Compound  Symmetry  Method  Energy of the next conduction band above the lowest one [eV]
Sr2SBrCl  C2/m  ML-r2SCAN+rVV10  0.62